Estimates for ideal, clean interfaces

| compound | theory | remark | ideal work of separation [J/m^2] |
|---|---|---|---|
| Pm-3m YZn(110) on Fm-3m Pd(110) | surrogate r2SCAN+rVV10 | - | 4.33 |
| Fm-3m RbH(110) on I-42d CuInTe2(110) | surrogate r2SCAN+rVV10 | - | 1.01 |
| cubic Ti3InN(100) with a tetragonal TaRu(111) overlayer | surrogate r2SCAN+rVV10 | - | 4.1 |
| cubic RuSi(100) with a monoclinic Nb2Se3(10-1) overlayer | surrogate r2SCAN+rVV10 | this method failed a lab check: work of separation | 1.31 |
| Fm-3m NbC(100) on P63/mmc Nb4AlC3(0001) | surrogate r2SCAN+rVV10 | - | 3.81 |
| orthorhombic PdSe2(001) with a cubic ZnCr2O4(100) overlayer | surrogate r2SCAN+rVV10 | - | 0.58 |
| Fm-3m Ca(111) on F-43m BeTe(110) | surrogate r2SCAN+rVV10 | this method failed a lab check: work of separation | 0.87 |
| P63mc CdSe(11-20) on P-3m1 Sm2O2S(0001) | surrogate r2SCAN+rVV10 | - | 0.58 |
| Pbcn FeAl3Si2(100) on P63/mmc Hf(10-10) | surrogate r2SCAN+rVV10 | - | 3.69 |
| P63/mmc V2GaC(10-10) on Im-3m Na(100) | surrogate r2SCAN+rVV10 | - | 0.9 |
| orthorhombic PtGe(001) with a hexagonal MnAs(10-10) overlayer | surrogate r2SCAN+rVV10 | - | 2.11 |
| monoclinic AlWO4(20-1) with a cubic TbHg(111) overlayer | surrogate r2SCAN+rVV10 | this method failed a lab check: work of separation | 2.73 |
| hexagonal MoSe2(0001) with a tetragonal NbRu(110) overlayer | surrogate r2SCAN+rVV10 | this method failed a lab check: work of separation | 1.39 |
| rhombohedral GeTe(11-20) with a tetragonal CuAl2(110) overlayer | surrogate r2SCAN+rVV10 | this method failed a lab check: work of separation | 1.07 |
| cubic Ca3BiN(110) with a cubic VH2(110) overlayer | surrogate r2SCAN+rVV10 | this method failed a lab check: work of separation | 1.73 |
| cubic CoAl(110) with a tetragonal ZrAl3(001) overlayer | surrogate r2SCAN+rVV10 | - | 3.57 |
| cubic TlCl(100) with a cubic Nb3Ge(100) overlayer | surrogate r2SCAN+rVV10 | this method failed a lab check: work of separation | 0.97 |
| trigonal PtSe2(0001) with an orthorhombic TiGe2(001) overlayer | surrogate r2SCAN+rVV10 | - | 0.83 |
| hexagonal Cd(10-11) with an orthorhombic Ag3Sn(001) overlayer | surrogate r2SCAN+rVV10 | - | 1.43 |
| monoclinic CoGe(001) with an orthorhombic SrNbO3(010) overlayer | surrogate r2SCAN+rVV10 | - | 2.89 |
| tetragonal AlInAs2(100) [zincblende (110)] with a tetragonal Nb3Si2(110) overlayer | surrogate r2SCAN+rVV10 | this method failed a lab check: work of separation | 2.48 |
| monoclinic TaTe2(20-1) with a tetragonal Hf3Si2(110) overlayer | surrogate r2SCAN+rVV10 | - | 2.43 |
| cubic TaN(100) with a tetragonal WSi2(110) overlayer | surrogate r2SCAN+rVV10 | - | 3.21 |
| rhombohedral RbLuO2(0001) with a cubic LaPb3(111) overlayer | surrogate r2SCAN+rVV10 | this method failed a lab check: work of separation | 0.43 |